Machine-learning estimates (not calculations).

- Ag$_2$PdCr$_2$O$_6$ [C2/m], for T = 300 K: ML-r2SCAN+U lattice thermal conductivity along the c axis 19.5 W/(m·K)
- phosphoric anhydride [Cm], for T = 300 K: ML-DFT-r2SCAN lattice thermal conductivity along the c axis 3.33 W/(m·K)
- zirconium(IV) pyrophosphate [Pnnm], for T = 300 K: ML-DFT-r2SCAN lattice thermal conductivity along the c axis 1.86 W/(m·K)
- KNiH9C2O10 [P-1], at 300 K: ML-r2SCAN+U lattice thermal conductivity along the c axis 1.66 W/(m·K)
- BaAgTaS$_4$ [P2$_1$/m], for T = 300 K: ML-r2SCAN+rVV10 lattice thermal conductivity along the c axis 0.51 W/(m·K)
- Mg$_3$Se$_2$O [Cc], for T = 300 K: ML-r2SCAN+rVV10 lattice thermal conductivity along the c axis 7.8 W/(m·K)
- Na2HgSe2 [I4/mmm], at 300 K: ML-r2SCAN+rVV10 lattice thermal conductivity along the c axis 2.40 W/(m·K)
- Y7In4BN12 [I-4m2], at 300 K: ML-DFT-r2SCAN lattice thermal conductivity along the c axis 3.8 W/(m·K)
- dierbium trisulfide [Pnma], for T = 300 K: ML-DFT-r2SCAN lattice thermal conductivity along the c axis 2.79 W/(m·K)
- Eu$_2$SiO$_4$Te [Pbcm], for T = 300 K: ML-DFT-r2SCAN lattice thermal conductivity along the c axis 1.88 W/(m·K)
- Nb2O5 [Cm], at 300 K: ML-DFT-r2SCAN lattice thermal conductivity along the c axis 2.55 W/(m·K)
- SrCaMgP$_2$ [Cmc2$_1$], for T = 300 K: ML-r2SCAN+rVV10 lattice thermal conductivity along the c axis 3.03 W/(m·K)
- cadmium silicon diphosphide [I-42d], for T = 300 K: ML-DFT-r2SCAN lattice thermal conductivity along the c axis 12.8 W/(m·K)
- Na$_2$NiHfO$_4$ [P2/c], for T = 300 K: ML-r2SCAN+U lattice thermal conductivity along the c axis 5.0 W/(m·K)
- Ga$_7$Sb$_3$Se$_8$S$_6$ [P6$_3$/mmc], for T = 300 K: ML-DFT-r2SCAN lattice thermal conductivity along the c axis 0.96 W/(m·K)
- BeGa2GeN4 [I-4], at 300 K: ML-DFT-r2SCAN lattice thermal conductivity along the c axis 82 W/(m·K)
- FeMgF6 [P-1], at 300 K: ML-DFT-r2SCAN lattice thermal conductivity along the c axis 5.7 W/(m·K)
- Ca$_2$MgNpN$_4$ [I4/mmm], for T = 300 K: ML-DFT-r2SCAN lattice thermal conductivity along the c axis 9.0 W/(m·K)
- InFe$_2$P$_3$ [Cc], for T = 300 K: ML-DFT-r2SCAN lattice thermal conductivity along the c axis 19.0 W/(m·K)
- Ni$_3$V$_2$Fe(CO$_3$)$_6$ [P-1], for T = 300 K: ML-r2SCAN+U lattice thermal conductivity along the c axis 7.5 W/(m·K)
- Na$_2$Ge$_3$Cl$_8$ [C2/m], for T = 300 K: ML-r2SCAN+U+rVV10 lattice thermal conductivity along the c axis 0.77 W/(m·K)
- BiSc(BO3)2 [R-3], at 300 K: ML-DFT-r2SCAN lattice thermal conductivity along the c axis 4.1 W/(m·K)
- PbGe2O4 [Ama2], at 300 K: ML-DFT-r2SCAN lattice thermal conductivity along the c axis 1.75 W/(m·K)
- SnCl$_3$ [R-3m], for T = 300 K: ML-r2SCAN+rVV10 lattice thermal conductivity along the c axis 0.38 W/(m·K)
- lithium metagallate [P-4m2], for T = 300 K: ML-r2SCAN+rVV10 lattice thermal conductivity along the c axis 28.4 W/(m·K)
- Gd$_3$O$_2$(SeO$_3$)$_2$Cl [Pnma], for T = 300 K: ML-DFT-r2SCAN lattice thermal conductivity along the c axis 1.27 W/(m·K)
- AcYTl2Te4 [R-3m], at 300 K: ML-r2SCAN+rVV10 lattice thermal conductivity along the c axis 0.89 W/(m·K)
- Si$_2$Te$_3$Se [Fdd2], for T = 300 K: ML-r2SCAN+rVV10 lattice thermal conductivity along the c axis 0.50 W/(m·K)
- Sr$_2$AsNpS$_5$ [Cmc2$_1$], for T = 300 K: ML-DFT-r2SCAN lattice thermal conductivity along the c axis 0.96 W/(m·K)
- Ca$_3$ZnMnO$_6$ [R-3c], for T = 300 K: ML-r2SCAN+U lattice thermal conductivity along the c axis 4.7 W/(m·K)
- PbLaCuTe$_3$ [P2$_1$/m], for T = 300 K: ML-r2SCAN+rVV10 lattice thermal conductivity along the c axis 0.61 W/(m·K)
- CaY$_2$O$_4$ [Pnma], for T = 300 K: ML-DFT-r2SCAN lattice thermal conductivity along the c axis 2.14 W/(m·K)